At the ML-r2SCAN level, trigonal Ti₈Ga₄CN₃ (P3̄m1) shows an imaginary dielectric function ε2 (interband only) at 1 eV of 29.2.